Rough figures, taken from calculations and perturbed at random

crystal	space group	system	theory	remark	result
HfZrO4	Pc	La in place of one Hf atom beside a F atom occupying an O site, an ordered alloy	approximate HSE06	the host may rearrange around F_O–La_Hf(+2)	transition level above valence band (+2/+1) -0.04 eV
α-Al2O3	-	C_O-Hf_Al pair	approximate HSE06	C_O–Hf_Al(-3) has rearranged away from the named sites; the host may rearrange around C_O–Hf_Al(-3)	transition level above valence band (-1/-3) 7.9 eV
2H-AlN	-	Ca at a site normally held by Al as a nearest neighbour of substitutional Y on the Al site	approximate HSE06	-	location of ε(0/-1) above the valence band edge 1.06 eV